Estimates for ideal, clean interfaces

[estimated r²SCAN+rVV10] K(110)–anatase-structured TiO2(001) interface (remark: this method failed a lab check: a work of adhesion's change between two substrates): work of separation (WoS) = 1.2 J/m²
[estimated r²SCAN+rVV10] trigonal SrMg2As2(10-11) with a tetragonal Zr2Si(101) overlayer (remark: this method failed a lab check: work of separation): work of interfacial separation = 1.5 J/m²
[estimated r²SCAN+rVV10] trigonal AgScSe2(10-10) with a hexagonal ZnO(0001)A overlayer: work of interfacial separation = 1.2 J/m²
[estimated r²SCAN+rVV10] cubic ScN(100) with a tetragonal CuAu(001) overlayer (remark: this method failed a lab check: work of separation): work of interfacial separation = 2.2 J/m²
[estimated r²SCAN+rVV10] Fm-3m MgSe(100) on Fm-3m CaO(100): work of interfacial separation = 0.6 J/m²
[estimated r²SCAN+rVV10] tetragonal In2S3(001) with a rhombohedral NaLuS2(10-14) overlayer: work of interfacial separation = 1 J/m²
[estimated r²SCAN+rVV10] 4H SiC(0001)B with a hexagonal MoTe2(0001) overlayer: work of interfacial separation = 0.6 J/m²
[estimated r²SCAN+rVV10] K(110)–Sr-terminated SrVO3(001) interface (remark: this method has passed no lab check, and failed one on pairs that react): work of separation (WoS) = 0.3 J/m²
[estimated r²SCAN+rVV10] cubic Ge(111) with a cubic Mo3Si(100) overlayer (remark: this method failed a lab check: work of separation): work of interfacial separation = 3.1 J/m²
[estimated r²SCAN+rVV10] orthorhombic TiGe2(111) with a tetragonal HfH2(101) overlayer: work of interfacial separation = 2 J/m²
[estimated r²SCAN+rVV10] orthorhombic ZnSb(001) with a cubic AuZn(100) overlayer (remark: this method failed a lab check: work of separation): work of interfacial separation = 1.3 J/m²
[estimated r²SCAN+rVV10] cubic SnF3(100) with a h-YInO3(10-10) overlayer: work of interfacial separation = 1.7 J/m²
[estimated r²SCAN+rVV10] orthorhombic RuGa2(010) with a trigonal GaPO4(0001) overlayer: work of interfacial separation = 2.3 J/m²
[estimated r²SCAN+rVV10] wurtzite-stannite Cu2HgSiSe4(010) with a body-centered cubic Ta(100) overlayer (remark: this method failed a lab check: work of separation): work of interfacial separation = 2.9 J/m²
[estimated r²SCAN+rVV10] TiN(001) on LiYF4(112) (scheelite structure) (remark: this method failed a lab check: a work of adhesion's change between two substrates): work of separation (WoS) = 1 J/m²
[estimated r²SCAN+rVV10] orthorhombic IrGe(001) with a tetragonal Sn(100) overlayer: work of interfacial separation = 1.8 J/m²
[estimated r²SCAN+rVV10] I-42d ZnGeP2(100) on P63mc MgTe(11-20): work of interfacial separation = 0.8 J/m²
[estimated r²SCAN+rVV10] tetragonal Hf2Ge(101) with a face-centered cubic Pt(110) overlayer: work of interfacial separation = 5.5 J/m²
[estimated r²SCAN+rVV10] P21/m MoTe2(001) on Im-3m Ra(100): work of interfacial separation = 1 J/m²
[estimated r²SCAN+rVV10] monoclinic Ag2SiS3(10-1) with an ε-GaSe(0001) overlayer: work of interfacial separation = 0.2 J/m²
[estimated r²SCAN+rVV10] cubic SrS(100) with a cubic CdS(110) overlayer: work of interfacial separation = 0.5 J/m²
[estimated r²SCAN+rVV10] cubic ScN(100) with a tetragonal Ta4N5(001) overlayer (remark: this method failed a lab check: work of separation): work of interfacial separation = 2.2 J/m²
[estimated r²SCAN+rVV10] orthorhombic HfSi(110) with a hexagonal TiB2(0001) overlayer: work of interfacial separation = 3.9 J/m²
[estimated r²SCAN+rVV10] Pm-3m ThRh3(100) on I4/mmm SnF4(001) (remark: this method failed a lab check: work of separation): work of interfacial separation = 1.3 J/m²